* rhombohedral LuAlSeS2 (space group R3m, rhombohedral), I_Se defect, optimal growth conditions for forming the defect: ML-r²SCAN+rVV10 with HSE06 band edges (remark: further charges may be stable) defect formation energy with EF halfway between the VBM and CBM 0.42 eV
* monoclinic PtSiP4 (space group P21/c, monoclinic), N_P defect, optimal growth conditions for forming the defect: ML-r²SCAN with HSE06 band edges (remark: further charges may be stable) defect formation energy with EF halfway between the VBM and CBM 2.28 eV